Approximate values from a learned model for materials that may not exist

We ran ML-r2SCAN meta-GGA on YMnC (space group P42/mmc) and found that its bulk modulus under hydrostatic loading is 106 GPa. We ran ML-r2SCAN meta-GGA on the barium scandium selenide BaSc6Se8 (space group Fm-3m, no. 225) and found that its bulk modulus under hydrostatic loading is 72 GPa. We ran ML-r2SCAN meta-GGA on SnNbCu (space group Cmcm) and found that its bulk modulus under hydrostatic loading is 137 GPa. We ran ML-r2SCAN+U on MnAs3Se8 (space group Cm) and found that its bulk modulus under hydrostatic loading is 24 GPa. We ran ML-r2SCAN meta-GGA on the bismuth zirconium oxide Bi3ZrO (space group Pm-3m, no. 221) and found that its bulk modulus under hydrostatic loading is 76 GPa. We ran ML-r2SCAN+rVV10 on BaNa2GeTe4 (space group I222, no. 23) and found that its bulk modulus under hydrostatic loading is 22 GPa. We ran ML-r2SCAN meta-GGA on CaMgIn4 (space group P63/mmc) and found that its bulk modulus under hydrostatic loading is 42 GPa. We ran ML-r2SCAN meta-GGA on Y8C3Se3Sr (space group R-3m, no. 166) and found that its bulk modulus under hydrostatic loading is 70 GPa.